Estimates for ideal, clean interfaces

## P6/mmm AlB2(10-11) on Cmcm NbB(111)
ML-r2SCAN+rVV10 results
work of separation: 3.79 J/m²